Learned estimates of DFT results for materials that may not exist:

Calculations on BaRhIrP2 [I-4m2] with ML-r2SCAN yield an absolute spin polarisation at the Fermi level of 11.7 %.

Calculations on Te2Pt3Zn [R-3m] with ML-r2SCAN yield an average speed of sound of 1.86 km s⁻¹.